Estimates for ideal, clean interfaces

tetragonal ZrS(001) deposited on cubic SrSe(100) was studied in estimated r²SCAN+rVV10 (remark: this method failed a lab check: work of separation), where its work of interfacial separation equals 0.36 J m⁻².
Within estimated r²SCAN+rVV10, face-centered cubic Pt(100) deposited on orthorhombic InGaN2(110) [wurtzite (10-10)] (remark: this method failed a lab check: work of separation) is found to have a work of interfacial separation of 2.81 J m⁻².
tetragonal CuAlSe2(101) deposited on cubic KZnF3(110) was studied in estimated r²SCAN+rVV10, where its work of interfacial separation equals 1.13 J m⁻².
Within estimated r²SCAN+rVV10, orthorhombic Ni3B(001) deposited on hexagonal Hf(10-10) is found to have a work of interfacial separation of 6.04 J m⁻².
body-centered cubic K(100) deposited on FeSi-type PdGa(100) was studied in estimated r²SCAN+rVV10, where its work of interfacial separation equals 1.12 J m⁻².
Within estimated r²SCAN+rVV10, trigonal Ta2C(0001) deposited on cubic CuBr(111)A (remark: this method failed a lab check: work of separation) is found to have a work of interfacial separation of 1.97 J m⁻².
cubic TaN(100) deposited on rhombohedral RbNdSe2(0001) was studied in estimated r²SCAN+rVV10 (remark: this method failed a lab check: work of separation), where its work of interfacial separation equals 0.27 J m⁻².
orthorhombic PtGe2(110) deposited on cubic InP(111)B was studied in estimated r²SCAN+rVV10 (remark: this method failed a lab check: work of separation), where its work of interfacial separation equals 1.38 J m⁻².
cubic ScS(100) deposited on tetragonal Hf2Ge(101) was studied in estimated r²SCAN+rVV10, where its work of interfacial separation equals 1.55 J m⁻².
Within estimated r²SCAN+rVV10, trigonal ZrTe2(0001) deposited on wolframite-type ZnWO4(010) (remark: this method failed a lab check: work of separation) is found to have a work of interfacial separation of 0.32 J m⁻².
Within estimated r²SCAN+rVV10, tetragonal SrGa4(112) deposited on monoclinic Li3TaO4(001) (remark: this method failed a lab check: work of separation) is found to have a work of interfacial separation of 0.81 J m⁻².
Within estimated r²SCAN+rVV10, rhombohedral RbLaSe2(10-14) deposited on cubic Hg3S2Cl2(100) is found to have a work of interfacial separation of 0.84 J m⁻².
Within estimated r²SCAN+rVV10, cubic KBr(100) deposited on tetragonal SnO2(100) is found to have a work of interfacial separation of 0.45 J m⁻².
Within estimated r²SCAN+rVV10, P63/mmc PtSn(10-11) on I4/mmm Ba2ZnN2(001) (remark: this method failed a lab check: work of separation) is found to have a work of interfacial separation of 1.71 J m⁻².
orthorhombic InI(010) deposited on cubic PbS(100) was studied in estimated r²SCAN+rVV10, where its work of interfacial separation equals 0.38 J m⁻².
fcc Cu(111) deposited on hexagonal BaAg5(11-21) was studied in estimated r²SCAN+rVV10, where its work of interfacial separation equals 2.17 J m⁻².